{"compound": "SrF2(111) on a LuNiSb(100) substrate, fit 4", "method": "ML-r²SCAN+rVV10", "remark": "this method failed a lab check", "work of separation per unit area [J/m2]": 0.77}
{"compound": "P42/nmc ZrO2(100) on Pnnm FeP2(010)", "method": "ML-r²SCAN+rVV10", "remark": "this method failed a lab check", "work of separation per unit area [J/m2]": 1.06}
{"compound": "CoSi(100) on a cubic CdS(110) substrate", "method": "ML-r²SCAN+rVV10", "remark": "this method failed a lab check", "work of separation per unit area [J/m2]": 1.10}
{"compound": "KCl(100) on a LaOS(110) substrate", "method": "ML-r²SCAN+rVV10", "remark": "this method failed a lab check", "work of separation per unit area [J/m2]": 0.44}
{"compound": "P-421m BaSe3(100) on Pca21 HfO2(110)", "method": "ML-r²SCAN+rVV10", "remark": "this method failed a lab check", "work of separation per unit area [J/m2]": 0.89}
{"compound": "I41/amd Sn(110) on P42/n Nb3Si(110)", "method": "ML-r²SCAN+rVV10", "remark": "this method failed a lab check", "work of separation per unit area [J/m2]": 3.17}
{"compound": "Fm-3m LiBr(100) on F-43m InAs(100)", "method": "ML-r²SCAN+rVV10", "remark": "this method failed a lab check", "work of separation per unit area [J/m2]": 0.34}
{"compound": "NdOCl(001) on an InGaP2(100) [zincblende (110)] substrate", "method": "ML-r²SCAN+rVV10", "remark": "this method failed a lab check", "work of separation per unit area [J/m2]": 0.36}
{"compound": "Imm2 Cu2GeTe3(010) on Cm AlGa3N4(010) [wurtzite (11-20)]", "method": "ML-r²SCAN+rVV10", "remark": "this method failed a lab check", "work of separation per unit area [J/m2]": 0.67}
{"compound": "Pt(110) on a BaHfN2(001) substrate", "method": "ML-r²SCAN+rVV10", "remark": "this method failed a lab check", "work of separation per unit area [J/m2]": 2.33}
{"compound": "CaO(100) on a TiSi(210) substrate", "method": "ML-r²SCAN+rVV10", "remark": "this method failed a lab check", "work of separation per unit area [J/m2]": 1.01}
{"compound": "Fm-3m PbSe(111) on I-42d CuInS2(110)", "method": "ML-r²SCAN+rVV10", "remark": "this method failed a lab check", "work of separation per unit area [J/m2]": 0.45}
{"compound": "BaMoO3(110) on a TiN(100) substrate", "method": "ML-r²SCAN+rVV10", "remark": "this method failed a lab check", "work of separation per unit area [J/m2]": 1.43}
{"compound": "C2/m As2Te3(100) on I-4 Cu2ZnSnS4(001)", "method": "ML-r²SCAN+rVV10", "remark": "this method failed a lab check", "work of separation per unit area [J/m2]": 0.48}
{"compound": "SnO(001) on a Cu3TaS4(110) substrate", "method": "ML-r²SCAN+rVV10", "remark": "this method failed a lab check", "work of separation per unit area [J/m2]": 0.53}
{"compound": "LaPt2(110) on a CuGaSe2(110) substrate, fit 2", "method": "ML-r²SCAN+rVV10", "remark": "this method failed a lab check", "work of separation per unit area [J/m2]": 1.75}
{"compound": "Li3Sb(110) on a Cr2AlC(0001) substrate", "method": "ML-r²SCAN+rVV10", "remark": "this method failed a lab check", "work of separation per unit area [J/m2]": 2.46}
{"compound": "Ta5N6(10-10) on a KCuO2(110) substrate", "method": "ML-r²SCAN+rVV10", "remark": "this method failed a lab check", "work of separation per unit area [J/m2]": 4.23}
{"compound": "PtAs2(100) on a CaGa4O7(100) substrate", "method": "ML-r²SCAN+rVV10", "remark": "this method failed a lab check", "work of separation per unit area [J/m2]": 1.51}
{"compound": "A15 W(100) on a NaNO3(10-14) substrate", "method": "ML-r²SCAN+rVV10", "remark": "this method failed a lab check", "work of separation per unit area [J/m2]": 3.40}
{"compound": "LuPd(111) on a CuAlS2(101) substrate", "method": "ML-r²SCAN+rVV10", "remark": "this method failed a lab check", "work of separation per unit area [J/m2]": 1.96}
{"compound": "BaO(100) on a tetragonal YSi2(001) substrate", "method": "ML-r²SCAN+rVV10", "remark": "this method failed a lab check", "work of separation per unit area [J/m2]": 1.21}
{"compound": "CaP(10-10) on a Sr3BiN(110) substrate", "method": "ML-r²SCAN+rVV10", "remark": "this method failed a lab check", "work of separation per unit area [J/m2]": 1.21}
{"compound": "RhTe(10-11) on a Ca2Ge(001) substrate, fit 2", "method": "ML-r²SCAN+rVV10", "remark": "this method failed a lab check", "work of separation per unit area [J/m2]": 1.71}
{"compound": "CdP2(100) on a ZnAs(010) substrate", "method": "ML-r²SCAN+rVV10", "remark": "this method failed a lab check", "work of separation per unit area [J/m2]": 0.74}
{"compound": "P312 SrGeTeO6(11-20) on P-3m1 Ge2As2Te5(0001)", "method": "ML-r²SCAN+rVV10", "remark": "this method failed a lab check", "work of separation per unit area [J/m2]": 0.39}
{"compound": "Nb(100) on an AgInTe2(110) substrate", "method": "ML-r²SCAN+rVV10", "remark": "this method failed a lab check", "work of separation per unit area [J/m2]": 2.35}
{"compound": "Pnma IrSi(010) on F-43m GaN(110)", "method": "ML-r²SCAN+rVV10", "remark": "this method failed a lab check", "work of separation per unit area [J/m2]": 2.64}
{"compound": "Sb2Te3(0001) on a RbYS2(10-14) substrate, fit 2", "method": "ML-r²SCAN+rVV10", "remark": "this method failed a lab check", "work of separation per unit area [J/m2]": 0.30}
{"compound": "KSmS2(10-14) on a ThS3(001) [P21/m] substrate", "method": "ML-r²SCAN+rVV10", "remark": "this method failed a lab check", "work of separation per unit area [J/m2]": 0.31}
{"compound": "Im-3m Nb(100) on Amm2 BaTiO3(010)", "method": "ML-r²SCAN+rVV10", "remark": "this method failed a lab check", "work of separation per unit area [J/m2]": 2.00}
{"compound": "LuMg(110) on a CdSiAs2(110) substrate", "method": "ML-r²SCAN+rVV10", "remark": "this method failed a lab check", "work of separation per unit area [J/m2]": 2.37}